Machine-learning estimates, not calculations

When hexagonal BaAg5(11-21) grown on CsCl-type HoHg(100) is calculated with surrogate r2SCAN+rVV10, the work of separation is 2.2 J/m².
We ran surrogate r2SCAN+rVV10 on tetragonal Y2BiO2(001) grown on orthorhombic PtGeSe(010) (remark: this method failed a lab check: work of separation) and found that its work of separation is 2.6 J/m².
We ran surrogate r2SCAN+rVV10 on monoclinic HfTe3(001) grown on orthorhombic Y4C5(010) and found that its work of separation is 1.6 J/m².
When tetragonal InGaSb2(100) [zincblende (110)] grown on cubic K2Pt(110) is calculated with surrogate r2SCAN+rVV10, the work of separation is 0.8 J/m².
We ran surrogate r2SCAN+rVV10 on Pm-3m VIr3(111) on Pm-3m HfIr3(100) and found that its work of separation is 5.5 J/m².
We ran surrogate r2SCAN+rVV10 on cubic TbHg(110) grown on bcc Cr(100) and found that its work of separation is 2.6 J/m².
We ran surrogate r2SCAN+rVV10 on Imm2 Cu2GeTe3(121) on P6/mmm SrAg5(10-10) and found that its work of separation is 1.6 J/m².
We ran surrogate r2SCAN+rVV10 on trigonal CaZn2P2(0001) grown on fluorite ThO2(111) and found that its work of separation is 1.5 J/m².
When Pnma Cr3C(011) on Fd-3m ZrMo2(100) is calculated with surrogate r2SCAN+rVV10, the work of separation is 4.9 J/m².
When fcc Pt(110) grown on tetragonal Sr2TiO4(001) is calculated with surrogate r2SCAN+rVV10 (remark: this method failed a lab check: work of separation), the work of separation is 1.5 J/m².
When tetragonal Ti5Se4(110) grown on fcc Au(100) is calculated with surrogate r2SCAN+rVV10, the work of separation is 1.4 J/m².
When tetragonal CaHI(001) grown on cubic SrS(100) is calculated with surrogate r2SCAN+rVV10, the work of separation is 0.2 J/m².